Every entry in this file is a machine-learned estimate of what the listed functional would return, not a calculated or measured result. Some random noise has been added.

When Ca(111) bonded to Al-ended 211 MAX-type Ti2AlC(0001) with H at a dose of 1.1e15 cm^-2 in between (remark: this method has passed no lab check, and failed one on pairs that react) is treated with ML-predicted r2SCAN+rVV10, the impurity-modified work of separation is 1.0 J/m².
Using ML-predicted HSE06, we find that the binding energy of the added interstitial for the Mo interstitial trapped by the dopant-decorated vacancy Al4V in germanium (remark: all defects neutral) is 2.48 eV.
ML-predicted HSE06 puts the pair stabilization energy (energy saved by combining two neutral defects into a neutral complex) for a complex of the B vacancy and substitutional Mo on the B site at nearest-neighbour separation in cubic BN at 4.1 eV.
At the ML-predicted r2SCAN level, the interfacial work of separation for Nb(110) on lithium niobate-type LiTaO3(10-10) with S impurities at 9.9e14 cm⁻² between them (remark: not checked against measurements) is 0.0 J/m2.
The entry for the Bi4V cluster in Si (Fd-3m) records the ML-predicted HSE06 vacancy-dopant cluster binding energy (amount by which the neutral cluster lies below all its isolated neutral parts) as 6.83 eV.
ML-predicted r2SCAN | Pd at an interstitial site at the junction of Be and Si(110) (remark: an idealized interface) | segregation energy per dopant atom | -1.67 eV
Result for a substitutional As atom at the Si(001) face beneath a layer of PdGa5 (relaxed from COD 1522867) (remark: an idealized interface), ML-predicted r2SCAN level, solute segregation energy (energy with the dopant at its preferred interface site less that with it in the semiconductor): about -0.4 eV.
Method: ML-predicted r2SCAN; property: energy of segregation (dopant at the optimal interface site minus dopant in the semiconductor); structure: one As atom in place of a host Si atom located at the SiGe3(001)/amorphous ZrO1.71N0.19 boundary (remark: an idealized interface; a learned potential made the glass); value: about -0.88 eV.
The ML-predicted r2SCAN+rVV10 functional places the work of adhesion (energy per area to part the interface into relaxed surfaces, leaving the impurity where the energy is lower) for Ta(110) in contact with Sr-ended orthorhombic perovskite-type SrHfO3(101) across an interface containing 7.5 atoms of Zr per square nanometre (remark: this method failed a lab check: a work of adhesion's change between two substrates) at 1.8 J/m2.
Method: ML-predicted HSE06; property: binding energy (drop in energy from two distant neutral defects to one neutral pair); structure: bulk 2H-WSe2 containing In on the W sublattice and an extra Cu atom between lattice sites as nearest neighbours; value: 1.28 eV.
ML-predicted r2SCAN | an extra Cl atom between lattice sites at the VSi2 (CrSi2 type)/Si(110) interface (remark: an idealized interface) | interfacial dopant segregation energy | -3.7 eV
ML-predicted HSE06 neutral-pair binding energy for the 1NN complex of Ba substituting for Si with the Li_i defect in SiGe (F-43m): 1.73 eV.
Checked the ML-predicted HSE06 full dissociation energy (cost of separating the cluster into a vacancy and individual dopants, all neutral) for the dopant-decorated vacancy Al2BeV in Si (Fd-3m) and got 4.04 eV.
The table lists the ML-predicted HSE06 trapping energy (energy released when the neutral cluster binds one more neutral interstitial) for a vacancy decorated with three C on adjacent substitutional sites in Si (Fd-3m) after capturing Cl at an interstitial site as 5.1 eV.
The ML-predicted HSE06 functional places the association energy (energy released on pairing, with all species neutral) for the W_Ge substitutional defect immediately neighbouring Pd at an interstitial site in SiGe (F-43m) at 1.4 eV.
Based on ML-predicted HSE06, the defect-defect binding energy for Si (Fd-3m) with a substitutional F atom sitting right next to the Ta-on-Si substitution (remark: all defects neutral) is estimated at 2.6 eV.
